{"compound": "Na9ErGa3CuO14", "space_group": "P-1, No. 2", "method": "ML-r2SCAN+U", "density [g/cm³]": 4.25}
{"compound": "BaRhGeH", "space_group": "P4/nmm", "method": "ML-DFT-r2SCAN", "density [g/cm³]": 6.30}
{"compound": "SrCuAlS4", "space_group": "I4/mcm, No. 140", "method": "ML-DFT-r2SCAN", "density [g/cm³]": 3.19}
{"compound": "Cs2Ru2O5", "space_group": "C2/m, No. 12", "method": "ML-DFT-r2SCAN", "density [g/cm³]": 5.43}
{"compound": "V3FeCoGe10W6", "space_group": "P4/mmm, No. 123", "method": "ML-DFT-r2SCAN", "density [g/cm³]": 11.6}
{"compound": "WIrP", "space_group": "P6_3mc, No. 186", "method": "ML-DFT-r2SCAN", "density [g/cm³]": 15.7}
{"compound": "Ti2NiPt", "space_group": "P4/mmm, No. 123", "method": "ML-DFT-r2SCAN", "density [g/cm³]": 10.1}
{"compound": "NdTa2Ni4", "space_group": "P4/mmm, No. 123", "method": "ML-DFT-r2SCAN", "density [g/cm³]": 11.0}
{"compound": "CH4MgN6O4", "space_group": "P-1, No. 2", "method": "ML-r2SCAN+rVV10", "density [g/cm³]": 2.08}
{"compound": "BaAl31", "space_group": "Fm-3m, No. 225", "method": "ML-DFT-r2SCAN", "density [g/cm³]": 2.88}
{"compound": "Ca2Hg3NiO6", "space_group": "P-3m1, No. 164", "method": "ML-DFT-r2SCAN", "density [g/cm³]": 7.31}
{"compound": "La4Ga3Pb6N9O9", "space_group": "P-1, No. 2", "method": "ML-r2SCAN+rVV10", "density [g/cm³]": 7.97}